Task: estimate the ML-r2SCAN result for HfRh deposited on In2AsP (001).
Answer: interface energy 0.22 J/m2

Task: estimate the ML-r2SCAN result for TiIr on InAlP2(001).
Answer: interface energy 0.45 J/m2

Task: estimate the ML-r2SCAN result for Pt3Te4 deposited on InP (100).
Answer: interface energy 0.52 J/m2

Task: estimate the ML-r2SCAN result for TiZn3 deposited on GaSb (100).
Answer: interface energy 0.71 J/m2